Calculated results with some random noise added

[approximate hybrid DFT (HSE06)] indium phosphide InP, phosphorus-site oxygen: donor ionization energy (+/0) = -0.02 eV
[approximate hybrid DFT (HSE06)] Si2N2O (space group Cmc21), B on Si's site next to N on O's site: (0/-) CTL below the CBM = 5.02 eV
[approximate hybrid DFT (HSE06)] bixbyite In2O3, indium-site zinc adjacent to indium-site aluminum (remark: the host may rearrange around Al_In–Zn_In(+1)): donor ionization energy (+/0) = 2.02 eV
[approximate hybrid DFT (HSE06)] alpha-Al2O3, aluminum-site gallium adjacent to aluminum-site calcium: donor ionization energy (+/0) = 7.78 eV